Estimates for ideal, clean interfaces

Formula & Theory & Remark & Work of separation W_sep [J m-2] \\
\hline
P2_13 RhSi(110)/I4/mmm NbGa3(001) interface & surrogate r2SCAN+rVV10 & - & 2.86 \\
I41/a SrMoO4(112) on I222 Ag2BaSnSe4(001) & surrogate r2SCAN+rVV10 & - & 0.72 \\
R-3m Sb(0001)/Pm-3n Nb3Te(111) interface & surrogate r2SCAN+rVV10 & - & 2.24 \\
R-3m NaLuS2(10-14)/F-43m GaP(110) interface & surrogate r2SCAN+rVV10 & - & 0.66 \\
Pm-3m Ni3Si(111) on P63/mmc Re(0001) & surrogate r2SCAN+rVV10 & - & 4.88 \\
F-43m ZnS(110)/Im-3 IrSb3(110) interface & surrogate r2SCAN+rVV10 & - & 0.68 \\
I4/mcm V5Si3(101)/Pm-3m YbIn(111) interface & surrogate r2SCAN+rVV10 & - & 2.84 \\
Fm-3m LaSe(100) on C2/c Li3TaO4(001) & surrogate r2SCAN+rVV10 & this method failed a lab check: work of separation & 1.05 \\
F-43m VFeSb(110)/I-42d CuAlTe2(110) interface & surrogate r2SCAN+rVV10 & - & 2.02 \\
Fd-3m ZnGa2O4(110) on Pnma LaYO3(100) & surrogate r2SCAN+rVV10 & - & 2.46 \\
Pm-3m HoHg(110)/Pm-3m FeNi3(110) interface & surrogate r2SCAN+rVV10 & - & 3.55 \\
Fd-3m YIr2(111) on Pm-3m TaIr3(111) & surrogate r2SCAN+rVV10 & - & 4.42 \\